Machine-learning estimates, not calculations

surrogate r2SCAN+rVV10 gives hexagonal BN(0001) deposited on trigonal CaZn2As2(0001) an interfacial work of separation of 0.41 J m⁻².

surrogate r2SCAN+rVV10 predicts that tetragonal MnIr(112) deposited on cubic Fe4N(110) has an interfacial work of separation of 5.24 J m⁻².

surrogate r2SCAN+rVV10 gives Fm-3m K2Pt(110) on P-43m Cu3VS4(100) an interfacial work of separation of 1.08 J m⁻².

surrogate r2SCAN+rVV10 predicts that cubic Ta3Al2C(110) deposited on cubic Ni3Ge(110) has an interfacial work of separation of 5.38 J m⁻².

surrogate r2SCAN+rVV10 gives tetragonal Hf3Ge(110) deposited on cubic Cu3Au(110) an interfacial work of separation of 4.08 J m⁻².

surrogate r2SCAN+rVV10 gives body-centered tetragonal In(110) deposited on hexagonal Hf2S(10-12) an interfacial work of separation of 2.65 J m⁻².

surrogate r2SCAN+rVV10 gives tetragonal MnGa(001) deposited on hexagonal PtSn(10-10) an interfacial work of separation of 2.52 J m⁻².

surrogate r2SCAN+rVV10 gives tetragonal Zr5Te4(110) deposited on orthorhombic SrCaGe(101) (remark: this method failed a lab check: work of separation) an interfacial work of separation of 0.89 J m⁻².

surrogate r2SCAN+rVV10 predicts that tetragonal TaMoN(001) deposited on β-W(100) has an interfacial work of separation of 3.59 J m⁻².

surrogate r2SCAN+rVV10 predicts that tetragonal BaTiO3(100) deposited on monoclinic Ba2ZnO3(001) has an interfacial work of separation of 2.02 J m⁻².

surrogate r2SCAN+rVV10 predicts that AlPO4(10−12) covered by Pt(001) (remark: this method failed a lab check: a work of adhesion's change between two substrates) has an interfacial work of separation of 0.69 J m⁻².

surrogate r2SCAN+rVV10 predicts that cubic BaSnO3(110) deposited on cubic CaSe(100) has an interfacial work of separation of 0.78 J m⁻².

surrogate r2SCAN+rVV10 predicts that P63/mmc Pt2Si3(0001) on P63/mmc TaS2(0001) has an interfacial work of separation of 1.26 J m⁻².

surrogate r2SCAN+rVV10 gives cubic FeCo(110) deposited on cubic Ar(111) (remark: this method failed a lab check: work of separation) an interfacial work of separation of 0.11 J m⁻².

surrogate r2SCAN+rVV10 gives cubic Nb3Ge(111) deposited on A15 Nb3Te(111) an interfacial work of separation of 4.58 J m⁻².

surrogate r2SCAN+rVV10 gives hexagonal GaN(11-20) deposited on hexagonal Al5C3N(0001) an interfacial work of separation of 1.33 J m⁻².